Crystal, Symmetry, Theory, Mean lattice thermal conductivity with one isotope of each element at 300 K by the Boltzmann equation in r2SCAN [W/(m K)]
CrGeTe3, "P-31m, #162", ML-r²SCAN+rVV10, 8.5